Q: What does ML-r²SCAN+rVV10 give for single-layer PtSe2 on an As (0001) electrode?
A: The unrelaxed interfacial cleavage energy is 0.29 J/m^2.

Task: estimate the ML-r²SCAN+rVV10 result for single-layer ZrNCl on a Cu3Au (111) electrode.
Answer: unrelaxed interfacial cleavage energy 0.35 J/m^2

Task: estimate the ML-r²SCAN+rVV10 result for monolayer WSe2 on 1T-TaS2.
Answer: unrelaxed interfacial cleavage energy 0.33 J/m^2

Task: estimate the ML-r²SCAN+rVV10 result for single-layer antimonene on an Ir (110) electrode.
Answer: unrelaxed interfacial cleavage energy 3.72 J/m^2

Q: What does ML-r²SCAN+rVV10 give for single-layer MoSi2N4 on a NbC (100) electrode?
A: The unrelaxed interfacial cleavage energy is 0.46 J/m^2.

Task: estimate the ML-r²SCAN+rVV10 result for single-layer α-In2Se3 (octahedral In down) on a Ni (111) electrode.
Answer: unrelaxed interfacial cleavage energy 1.91 J/m^2

Task: estimate the ML-r²SCAN+rVV10 result for single-layer PdSe2 on a HfSiS electrode.
Answer: unrelaxed interfacial cleavage energy 0.27 J/m^2

Q: What does ML-r²SCAN+rVV10 give for single-layer Bi2Se3 on a NiSi2 (110) electrode?
A: The unrelaxed interfacial cleavage energy is 0.42 J/m^2.